compound & space group & system & theory & remark & result \\
\hline
amorphous S49Sb6Se45 & - & - & an ML model of a learned potential & - & density 3.3 g cm⁻³ \\
SiTe$_3$Y & P$\bar{3}$1m & - & ML-r²SCAN & - & hole mass 0.8 m₀ \\
Ca5Hf4S13 & I4/mmm & (100) surface, from the bulk band edges & ML-r2SCAN+rVV10 & - & ionization energy 5.4 eV \\
R-3m PdCoO2(0001) on R-3m BaTiF6(11-20) & - & - & ML-r2SCAN+rVV10 with HSE06 band edges & this method failed a lab check & Φ$_{Bn}$ 0.6 eV \\
O$_4$ZnZr$_3$ & P4$_2$/mnm & - & ML-r²SCAN & - & ΔE$_f$ -2.6 eV per atom \\
MgPd & Pm-3m & - & ML-r²SCAN & without LO-TO splitting & highest phonon wavenumber at q = 0 (without LO–TO splitting) 250 1/cm \\
La2Zr4Sn6Ir3 & C2/m & - & ML-MS2 & - & bulk modulus K 111 GPa \\
ZrFe5Al7 & Imm2 & - & ML-r²SCAN & - & electrical resistivity at 300 K 39 μΩ·cm \\
monolayer BiOBr contacted by Rh(110) & - & - & ML-r2SCAN+rVV10 with HSE06 band edges & this method failed a lab check & Φ$_{Bn}$ -0.4 eV \\
InIrMgSc & F$\bar{4}$3m & - & ML-r²SCAN & - & elastic shear modulus 40 GPa \\
LuMg$_2$O$_4$Rb & R$\bar{3}$m & temperature: 300 & ML-r²SCAN & - & direction-averaged phonon thermal conductivity of the isotopically pure crystal at 300 K from the Boltzmann transport equation with r2SCAN 13 W/m-K \\
tetragonal MgF$_2$(110)/fcc Pd(111) & - & - & ML-r2SCAN+rVV10 & this method failed a lab check & interfacial work of separation 0.7 J/m2 \\
FeGaLi$_2$ & P4/nmm & - & ML-r²SCAN & - & bulk modulus K 45 GPa \\
SnSe(100) (Pnma)/hcp Lu(0001) & - & - & ML-r2SCAN+rVV10 & this method failed a lab check & interfacial work of separation 2.3 J/m2 \\
interface of Al$_{0.875}$In$_{0.125}$As with Ga$_{0.625}$Al$_{0.375}$Sb, strained to InP (001) & - & - & ML-HSE06 with spin–orbit coupling & this method failed a lab check & valence band lineup (first layer measured from the second layer) -1.1 eV \\
Ge$_9$Mg$_4$Ni$_{11}$ & I$\bar{4}$c2 & - & ML-GGA-PBEsol & - & electrical resistivity at 300 K 36 μΩ·cm \\